an ML model of the study of adsorption in HSE06 (starting from r²SCAN's structures) predicts that the (21-1) face of Zr15WO32 (P1, no. 1) has an adsorption energy E_ads of OH calculated with the HSE06 hybrid functional of -0.6 eV.
ML-r2SCAN meta-GGA gives CuNb10C12 (P-31m, no. 162) an estimated energy band gap of 0.0 eV.
ML-r2SCAN meta-GGA predicts that PbTh2O2 (P-3m1, no. 164) has an estimated energy band gap of 0.0 eV.
ML-r²SCAN+rVV10 predicts that the (001) face of Li3InBi2 (Cccm, no. 66) has a surface energy γ of 0.5 J/m2.
ML-r2SCAN meta-GGA predicts that AgGe2Al (R-3m, no. 166) has a heat of formation of 0.1 eV/atom.
ML-r²SCAN+rVV10 predicts that diniobium carbide (011)/BST50 (110) [perovskite (100)] (remark: this method failed a lab check) has an interfacial work of separation of 2.7 J/m2.
ML-HSE06 hybrid DFT gives Al on the Mg site in ordered MgSe0.75S0.25 (Pmn21, no. 31) (remark: further charges may be stable) a (0/-1) defect level above the top of the valence band of 3.8 eV.
ML-r2SCAN meta-GGA gives amorphous Al57As32Si11 oxide (remark: a learned potential made the glass) a static relative permittivity εr of 8.
ML-r2SCAN meta-GGA gives CuZnGaSe3 (Cm, no. 8) (at 300 K) an isotope-pure lattice thermal conductivity (LTC) of 9 W/(m K).
ML-r²SCAN+rVV10 predicts that Ta3V6Mo3WS26 (P1, no. 1) has a G-modulus of 34 GPa.
ML-r²SCAN+rVV10 with HSE06 band edges gives AuSn4 (010) deposited on scandium oxysulfide (0001) (remark: this method failed a lab check) an electron injection barrier of 1.0 eV.
ML-r2SCAN meta-GGA gives Nb-doped Ni at 700 K an intergranular segregation free energy of -0.6 eV.
ML-r²SCAN+rVV10 predicts that amorphous B2O3/P2O5-doped SiO2 (4.3 mol% B2O3 and 2.7 mol% P2O5) (remark: a learned potential made the glass) has a formation energy of -2.9 eV/atom.
ML-DFT (PBEsol) predicts that the (100) surface of Au3Ag (Pmmn) has a surface energy γ of 1.0 J/m2.
ML-r2SCAN meta-GGA predicts that the (01-12) surface of Mn3Nb2Al4Ir (R32) has a surface energy γ of 2.0 J/m2.
ML-r2SCAN meta-GGA predicts that the (010) face of TmHg5 (Cmmm, no. 65) has a surface energy γ of 0.4 J/m2.
ML-r²SCAN+rVV10 predicts that Pb3(VO4)2 (C2/c, no. 15) has a mh* of 2.1 m_e.
ML-r²SCAN+rVV10 gives CdHI (C2, no. 5) an effective mass of electrons of 0.4 m_e.
ML-r²SCAN+U+rVV10 predicts that Cd3VCl8 (R-3m, no. 166) has an effective mass of electrons of 0.4 m_e.
ML-r2SCAN meta-GGA gives the zinc oxide (000-1)–iridium oxide interface an areal energy density of the interface of 1.4 J/m2.
ML-r2SCAN meta-GGA predicts that Rh2V3NiAlSi (R3m) has an estimated energy band gap of 0.0 eV.
ML-r2SCAN meta-GGA predicts that Nb4GaSiC2 (P-6m2, no. 187) has an estimated energy band gap of 0.0 eV.
ML-r2SCAN meta-GGA predicts that Na4CeO4 (C2/m, no. 12) has an effective mass of electrons of 25 m_e.
ML-r2SCAN meta-GGA gives Ta2Ni9Au (P4/mmm) a plasma frequency of 2.5 eV.